Machine-learning estimates, not calculations

Q: What does ML-r2SCAN+rVV10 give for Pm-3m LaMg(110) on Fm-3m Ba2MgWO6(100) (remark: this method failed a lab check: work of separation)?
A: The work of separation is 1.68 J m-2.

Task: estimate the ML-r2SCAN+rVV10 result for an α-W(111)/Cs(111) junction.
Answer: work of separation 0.84 J m-2

Q: What does ML-r2SCAN+rVV10 give for Fm-3m Cu(110) on P63/mmc Tl(0001)?
A: The work of separation is 1.82 J m-2.

Task: estimate the ML-r2SCAN+rVV10 result for a ThSe(100)/RbCl(100) junction (remark: this method failed a lab check: work of separation).
Answer: work of separation 0.2 J m-2

Q: What does ML-r2SCAN+rVV10 give for a WN(10-10)/PdSi(111) junction?
A: The work of separation is 1.46 J m-2.

Q: What does ML-r2SCAN+rVV10 give for a BaHCl(001)/MgTe<sub>2</sub>(100) junction?
A: The work of separation is 0.23 J m-2.

Q: What does ML-r2SCAN+rVV10 give for a SrTl(110)/hexagonal La(0001) junction?
A: The work of separation is 1.47 J m-2.

Q: What does ML-r2SCAN+rVV10 give for a cubic CdS(110)/Ba<sub>2</sub>CaWO<sub>6</sub>(112) junction?
A: The work of separation is 0.78 J m-2.

Task: estimate the ML-r2SCAN+rVV10 result for a ThRh<sub>3</sub>(111)/YPd<sub>3</sub>(110) junction.
Answer: work of separation 3.2 J m-2

Task: estimate the ML-r2SCAN+rVV10 result for P-6m2 MoC(10-10) on Pm-3m LaCd(111).
Answer: work of separation 2.99 J m-2

Q: What does ML-r2SCAN+rVV10 give for a GaAs(110)/NaLuS<sub>2</sub>(10-14) junction?
A: The work of separation is 0.53 J m-2.

Q: What does ML-r2SCAN+rVV10 give for a KNdS<sub>2</sub>(10-14)/CaHI(001) junction?
A: The work of separation is 0.21 J m-2.